Neural-network predictions for possibly hypothetical materials (not first-principles results).

compound; method; remark; result
interface of β-Al1.25In0.5Ga0.25O3 with β-Al0.75In0.5Ga0.75O3 grown on β-Ga2O3(010); an ML model of a dielectric-dependent hybrid + spin-orbit coupling; this method failed a lab check; ΔE_v (β-Al1.25In0.5Ga0.25O3 relative to β-Al0.75In0.5Ga0.75O3) -0.18 eV
interface of GaAs with In0.625Ga0.375As0.5Sb0.5 grown on GaAs(001); ML-HSE06 + spin-orbit coupling; this method failed a lab check; ΔE_v (GaAs relative to In0.625Ga0.375As0.5Sb0.5) -0.87 eV